Neural-network predictions.

Calculations on the In0.375Al0.625As0.625P0.375–Si1−xSnx (x = 0.03125) heterointerface on GaAs(110) with ML-HSE06+SOC (remark: this method failed a lab check) yield a VBO (In0.375Al0.625As0.625P0.375 relative to Si0.96875Sn0.03125) of -0.33 eV.
With ML-HSE06+SOC, we obtain for In0.8125Al0.1875Sb/In0.75Ga0.25Sb on InAs0.8Sb0.2(001) (remark: this method failed a lab check) a VBO (In0.8125Al0.1875Sb relative to In0.75Ga0.25Sb) of -0.07 eV.
With ML-HSE06+SOC, we obtain for InAs0.375P0.625/Cd0.625Mg0.375S0.6875Se0.3125 on ZnTe(001) (remark: this method failed a lab check) a VBO (InAs0.375P0.625 relative to Cd0.625Mg0.375S0.6875Se0.3125) of 1.10 eV.
With ML-HSE06+SOC, we obtain for the In0.875Ga0.125As0.125P0.875–AlxGa1−xAs (x = 0.375) heterointerface on In0.1875Ga0.8125As(001) (remark: this method failed a lab check) a VBO (In0.875Ga0.125As0.125P0.875 relative to Al0.375Ga0.625As) of -0.13 eV.